These calculated values have been blurred a little, so none is exact

α-Al2O3 [R-3c], C on Al's site next to F on O's site
functional: approximate HSE06
remark: C_Al–F_O can rearrange into a lower defect
transition level above valence band (+1/0): 4.87 eV